Estimates, from a fitted model

Columns: ML-estimated unit-cell parameter c [ångströms]; ML-estimated volume per atom [Å³]
R-3m Nd0.5Y0.5: 18.05 33
I4/mmm La2Si2Sm: 10.58 27
P4/mmm Sr0.56Ca0.44CuO2: 4.451 12.8
P4/mbm AlNi2Sc2: 3.390 16.2
R-3m CuLa0.75Y0.25O2.012: 18.65 17.1
R-3m Rb3Sb2Au2.1Cu0.9: 24.61 32
P4/nmm BiOCl0.4I0.6: 8.75 22
P321 Ba3Gd3TaGe2O14: 5.58 15.5
I41/amd Nb2O8TbY: 8.54 12.9
R3c GaFeO0.6S2.4: 13.72 19.0
P4/nmm CsBiPd2O4: 6.93 18.4
R-3 H6K2PbS6: 12.04 19.6
P4/nmm CsLaOSe: 13.63 29
R-3m B6BaRu12: 8.54 12.4
P63mc Al2BaN5O2Ti2Yb: 13.31 12.3
P4/nbm Ga6Tb: 7.50 19.1